Machine-learning estimates, not calculations

At the ML-estimated r2SCAN+rVV10 level, Pm-3m YAg(100) on P21/m HfTe3(001) shows an interfacial work of separation of 2.42 J/m2.

According to ML-estimated r2SCAN+rVV10, HfSi(110) [Pnma] deposited on PrPt2(100) [Fd-3m] has an interfacial work of separation of 3.24 J/m2.

According to ML-estimated r2SCAN+rVV10, Fd-3m Fe3O4(111) on Cmcm CrB(021) has an interfacial work of separation of 4.36 J/m2.

According to ML-estimated r2SCAN+rVV10, Cs2Se3(010) [Cmc21] deposited on NaInSe2(10-14) [R-3m] has an interfacial work of separation of 0.31 J/m2.

At the ML-estimated r2SCAN+rVV10 level, P6/mmm BaAg5(0001) on P-31c Ti6O(0001) shows an interfacial work of separation of 3.1 J/m2.

At the ML-estimated r2SCAN+rVV10 level, ScB12(110) [Fm-3m] deposited on Ni2Ge(001) [Pnma] shows an interfacial work of separation of 4.4 J/m2.

At the ML-estimated r2SCAN+rVV10 level, the Rh(111)/WSi2(110) interface (remark: this method has passed no lab check, and failed one on pairs that react) shows an interfacial work of separation of 4.92 J/m2.

At the ML-estimated r2SCAN+rVV10 level, YOF(0001) [R-3m] deposited on SrGa2Te4(010) [Cccm] shows an interfacial work of separation of 0.32 J/m2.

According to ML-estimated r2SCAN+rVV10, PdAs2(110) [Pa-3] deposited on Bi2Ru2O7(110) [Fd-3m] has an interfacial work of separation of 1.28 J/m2.

At the ML-estimated r2SCAN+rVV10 level, Yb(111) [Fm-3m] deposited on CaIr2P2(0001) [P3221] (remark: this method failed a lab check: work of separation) shows an interfacial work of separation of 2.46 J/m2.

At the ML-estimated r2SCAN+rVV10 level, VNi3(112) [I4/mmm] deposited on Pd(100) [Fm-3m] shows an interfacial work of separation of 4.44 J/m2.

At the ML-estimated r2SCAN+rVV10 level, ZrN(100) [Fm-3m] deposited on ScGe(111) [Cmcm] shows an interfacial work of separation of 1.91 J/m2.

According to ML-estimated r2SCAN+rVV10, BaPd(111) [Cmcm] deposited on CuTe(001) [Pmmn] has an interfacial work of separation of 0.96 J/m2.

According to ML-estimated r2SCAN+rVV10, Bi2Ru2O7(100) [Fd-3m] deposited on Co2Si(001) [Pnma] has an interfacial work of separation of 2.22 J/m2.

According to ML-estimated r2SCAN+rVV10, LaPt2(110) [Fd-3m] deposited on NdAlO3(11-20) [R-3c] (remark: this method failed a lab check: work of separation) has an interfacial work of separation of 1.85 J/m2.

At the ML-estimated r2SCAN+rVV10 level, CuPd(110) on W-ended WC(0001) (tungsten carbide structure) (remark: this method has passed no lab check, and failed one on pairs that react) shows an interfacial work of separation of 4.57 J/m2.